Surrogate-model predictions for possibly hypothetical materials.

Task: estimate the ML-r²SCAN result for Na2Co2PdRuS6 (P21/m, No. 11).
Answer: magnetic moment per atom 0.00 μB/atom

Task: estimate the ML-r2SCAN shifted to the HSE06 gap result for Y2Cu(SO4)2(OH)4 (P21/c, No. 14).
Answer: birefringence value (Δn) at λ = 589 nm 0.03

Q: What does ML-r²SCAN give for Hf2TiTc3Mo3 intermetallic (P3, No. 143)?
A: The R(550 nm) is 59 %.

Q: What does ML-r2SCAN+rVV10 with HSE06 band edges give for a substitutional cobalt impurity at the tellurium site in cadmium zinc telluride CdZnTe2 (P-4m2, No. 115) (growth conditions giving the lowest defect formation energy) (remark: further charges may be stable)?
A: The defect formation energy at the valence band maximum (q = -1) is 2.9 eV.

Task: estimate the ML-r²SCAN result for the strontium cobalt nitride Sr6CoN5 (P63/mcm, No. 193).
Answer: bulk modulus (K) 65 GPa

Task: estimate the ML-r²SCAN result for Ru3In2 intermetallic (P4/nmm, No. 129).
Answer: magnetic moment per atom 0.00 μB/atom

Q: What does ML-r²SCAN give for Sr2BiAsO6 (C2/m, No. 12)?
A: The electron effective mass along [001] is 0.4 m_e.

Q: What does ML-r²SCAN give for the manganese iridium antimonide Mn3Ir2Sb3 (Imm2, No. 44)?
A: The μ_0M_s is 0.61 T.

Task: estimate the ML-r2SCAN+rVV10 result for In3Ga3Ag6P2S15 (C2/m).
Answer: magnetic moment per atom 0.00 μB/atom

Q: What does ML-r²SCAN give for Sr2Tm5Zn3N5O5 (P21, No. 4)?
A: The integrated molar absorption coefficient of the strongest IR band is 2928 km/mol.

Q: What does ML-r²SCAN give for TaNb4V (P4/mmm)?
A: The 400–700 nm absorption cross section per volume of a sphere in water in the small-particle limit is 13 μm²/μm³.

Q: What does ML-r²SCAN give for Ca2Cu4GeSi (P-3m1, No. 164)?
A: The R(633 nm) is 60 %.